Surrogate-model predictions

Fm-3m Ca(111) on P63/mmc Dy(10-11) by ML-r2SCAN+rVV10 => ideal work of separation 1.35 J m⁻²
film of orthorhombic Ag3Sn (100) on orthorhombic ScGe (001) by ML-r2SCAN+rVV10 => ideal work of separation 1.55 J m⁻²
P21/m HfSe3(001) on I-42m Cu2ZnGeSe4(001) by ML-r2SCAN+rVV10 => ideal work of separation 0.35 J m⁻²
Fm-3m Co2FeAl(110) on P-4m2 AlInAs2(001) [zincblende (100)] by ML-r2SCAN+rVV10 (remark: this method failed a lab check: work of separation) => ideal work of separation 1.82 J m⁻²
film of yellow TlI (010) on orthorhombic MgGeN2 (100) by ML-r2SCAN+rVV10 => ideal work of separation 0.83 J m⁻²
film of 3R-CuCrO2 (1-102) on β-ThCl4 (001) by ML-r2SCAN+rVV10 => ideal work of separation 0.76 J m⁻²
Zr (0001) on OsO2 (101) (rutile type) by ML-r2SCAN+rVV10 (remark: this method has passed no lab check, and failed one on pairs that react) => ideal work of separation 5.55 J m⁻²
film of 3C-Ag (100) on hexagonal MoP (0001) by ML-r2SCAN+rVV10 => ideal work of separation 3.12 J m⁻²